NdMoRu2 in P3; ML-DFT (r2SCAN); calculated density 9.6 g/cm^3
Te3CuH5 in I-42m; ML-DFT (r2SCAN); speed of longitudinal sound waves 2.52 km s⁻¹
CdCr2TeS3 in Cm, temperature: 300 K; ML-DFT (r2SCAN); cutoff frequency for 90% of the phonon heat transport 105 cm-1
La2ScTiSb4 in P2/m; ML-r2SCAN+rVV10; optical reflectivity R at 633 nm 42.2 %
CaLa2Se4 in Fd-3m; ML-r2SCAN+rVV10 shifted to the HSE06 gap; index of refraction n for 589 nm light 2.43
LiThCu2P2 in P-3m1; ML-DFT (r2SCAN); energetic preference for ferromagnetism over the lowest-lying alternative ordering 2 meV per magnetic atom
BaCaCdBi2 in Cmc21; ML-r2SCAN+rVV10; widest phononic band gap 12 cm-1
Fe2Al in I4/mmm; ML-DFT (r2SCAN); best-axis ρλ 8.2 ×10⁻¹⁶ Ω m²
Ba6ScZn19CuSn9Pt in C2; ML-DFT (r2SCAN); perceptual lightness L* 80.7
Ra2ZnTeO6 in R-3m, temperature: 300 K; ML-DFT (r2SCAN); cutoff frequency for 90% of the phonon heat transport 208 cm-1
Ba4SiP4 in P-1; ML-hybrid DFT (HSE06); birefringence 0.112
Li2Nb4O11 in Cc; ML-r2SCAN shifted to the HSE06 gap; Δn (long-wavelength limit) 0.083